{"compound": "bilayer As2VO5(OH)", "method": "ML-r2SCAN+rVV10", "remark": "this method failed a lab check", "work of separation [J/m²]": 0.37}
{"compound": "Lu3P3Pb2O15", "space_group": "Cmm2, #35", "system": "300 K", "method": "ML-r²SCAN", "isotopically pure lattice thermal conductivity [W/(m K)]": 1.2}
{"compound": "MgSc6Zn9GaCu7", "space_group": "Cmmm", "method": "ML-r²SCAN", "plasma frequency [eV]": 4.0}
{"compound": "Ba2ZnSi", "space_group": "Amm2, #38", "system": "neutral Si vacancy defect (Vac_Si), Si-rich limit", "method": "ML-r²SCAN", "formation energy [eV]": 1.6}
{"compound": "Ta-Sc-Al-O-N glass (cation ratio Ta:Sc:Al = 63:20:17, N/(N+O) = 0.36)", "method": "ML-r2SCAN+rVV10", "remark": "a learned potential made the glass", "formation energy [eV/atom]": -2.5}
{"compound": "Na2PuF6", "space_group": "Immm", "system": "(013) surface, from the bulk band edges", "method": "ML-HSE06", "ionization energy [eV]": 8.9}
{"compound": "V4Ge3Sc", "space_group": "P4/mmm", "method": "ML-r²SCAN", "bulk modulus [GPa]": 118}
{"compound": "TaSiAlOx glass (Ta:Si:Al = 50:43:7)", "method": "ML-r2SCAN+rVV10", "remark": "a learned potential made the glass", "formation energy [eV/atom]": -3.0}
{"compound": "Sc2CoZn", "space_group": "Fm-3m, #225", "method": "ML-r²SCAN", "plasma frequency [eV]": 4.1}
{"compound": "V3BGa2", "space_group": "Pmma", "method": "ML-r²SCAN", "plasma frequency [eV]": 2.1}
{"compound": "CaScBO4", "space_group": "Pnma, #62", "system": "Vac_B migration, ion charge: 2, path: the easiest", "method": "ML-HSE06 on a learned potential's paths", "migration barrier [eV]": 1.8}
{"compound": "Sb2Te(0001) on a HgF2(100) substrate", "method": "ML-r2SCAN+rVV10", "remark": "this method failed a lab check", "work of separation [J/m²]": 1.2}
{"compound": "YBiS3", "space_group": "Pnma, #62", "system": "neutral S vacancy defect (Vac_S), S-rich limit", "method": "ML-r²SCAN", "formation energy [eV]": 2.3}
{"compound": "CaY4Cu4Zn", "space_group": "P4/m, #83", "method": "ML-HSE06", "estimated band gap [eV]": 0.0}
{"compound": "1L ZrS3 contacted by Co(10-10)", "method": "ML-r2SCAN+rVV10", "unrelaxed work of separation [J/m²]": 3.3}
{"compound": "BaMgN2", "space_group": "P-1", "method": "ML-r²SCAN", "hole mass [m_e]": 1.6}
{"compound": "perovskite YScO3", "system": "C substituting for O (C_O), at the chemical potential limit most favorable to the defect", "method": "ML-r2SCAN with HSE06 band edges", "remark": "further charges may be stable", "formation energy with Fermi level in mid gap [eV]": 3.7}
{"compound": "Zr6PaMg", "space_group": "Pm-3", "system": "(111) surface", "method": "ML-r²SCAN", "work function [eV]": 3.5}
{"compound": "NaZrOx glass (Na:Zr = 71:29)", "method": "ML-r2SCAN+rVV10", "remark": "a learned potential made the glass", "formation energy [eV/atom]": -2.6}
{"compound": "Pb2HgSe3", "space_group": "P21/m, #11", "method": "ML-HSE06", "estimated band gap [eV]": 0.9}
{"compound": "Pnma ZrGe(001) on P-31m PbSb2O6(11-20)", "method": "ML-r2SCAN+rVV10 with HSE06 band edges", "remark": "this method failed a lab check", "electron barrier [eV]": 0.6}
{"compound": "Ni2Si(100) on CdCl2(0001)", "method": "ML-r2SCAN+rVV10 with HSE06 band edges", "remark": "this method failed a lab check", "electron barrier [eV]": 0.3}
{"compound": "CdSe(0001) covered by La2Ni3", "method": "ML-r²SCAN", "interface energy [J/m²]": -2.1}
{"compound": "a-ZrO2 with an Al3Cu metal gate", "method": "ML-r²SCAN", "remark": "a learned potential made the glass", "unrelaxed work of separation [J/m²]": 2.0}